A fitted model's guesses for real and hypothetical materials

ML-r2SCAN with HSE06 band edges run on CoIn3/3C-SiC (110) Schottky junction (remark: this method failed a lab check) finished: electron injection barrier = 0.65 eV
ML-HSE run on Cs2RbMn3Cl9 (#166) finished: estimated band-gap energy = 5.34 eV
ML-r²SCAN run on ErPt3/β-Ga2O3 (-201) Schottky junction finished: γ_int = 0.20 J/m^2
ML-r²SCAN run on Tm2AgIn (Fm-3m) finished: incompressibility = 74 GPa
ML-r²SCAN run on Zn3Cu2O4F2 (#139) finished: effective mass of holes = 1.20 m_e
ML-r2SCANh run on Sr2PBr (R-3m), neutral Br vacancy, Br-rich finished: formation enthalpy = 4.35 eV
ML-GGA-PBEsol run on Hf3P2S2 (#65) finished: estimated band-gap energy = 0.00 eV
an ML model of a learned potential run on amorphous Ga56Y44 oxynitride with 10% N finished: mass per unit volume = 4.71 g/cm³
ML-r²SCAN run on LaNdV2Fe5Si (#127) finished: shear modulus = 44.1 GPa
ML-r²SCAN run on Mg2CoSn2 (#15) finished: plasma energy = 2.69 eV
ML-r²SCAN run on Ge7Si23Te24Se46 glass (at.%) (remark: a learned potential made the glass) finished: static dielectric constant ε0 = 8.3
ML-GGA-PBEsol run on AgWC2(0001) (#194) finished: specific surface energy = 1.13 J/m^2